ML estimates for real and hypothetical materials (not first-principles results)

ML-r2SCAN+rVV10 run on titanium nitride (001)/sodium chloride (110) (rock salt type) interface (remark: this method failed a lab check) finished: W_sep = 0.42 J/m^2
ML-r2SCAN+rVV10 run on antimony(0001)/lithium carbonate (001) (zabuyelite type) interface (remark: this method failed a lab check) finished: W_sep = 0.21 J/m^2
ML-r2SCAN+rVV10 run on NiAl(110) on CaSnO3(001) (orthorhombic perovskite structure) (remark: this method failed a lab check) finished: W_sep = 2.05 J/m^2
ML-r2SCAN+rVV10 run on yttrium(0001)/zinc oxide (10−10) (wurtzite type) interface (remark: this method failed a lab check) finished: W_sep = 2.85 J/m^2